Estimates for ideal, clean interfaces

ZnSe(100) [F4̄3m] covered by NbP(101) [I4₁md] | ML-predicted r2SCAN+rVV10 (remark: this method failed a lab check: work of separation) | work of separation: 1.71 J m-2
P4/mmm TiAl(101) on I41/amd MoB(001) | ML-predicted r2SCAN+rVV10 | work of separation: 4.34 J m-2